Predictions of a model fitted to DFT for materials that may not exist (not calculations)

We ran ML-DFT (r2SCAN) on Lu2Si4CN6 (P21/c, #14) and found that its gap slope with pressure is 9 meV/GPa. When Cu2RuWO6 (P61, #169) is calculated with ML-r2SCAN+U, the gap slope with pressure is 0 meV/GPa. We ran ML-r2SCAN+U on MgHgNiF6 (P-31c, #163) and found that its gap slope with pressure is -1 meV/GPa. We ran ML-DFT (r2SCAN) on Na2O2 (P-62m, #189) and found that its gap slope with pressure is 40 meV/GPa.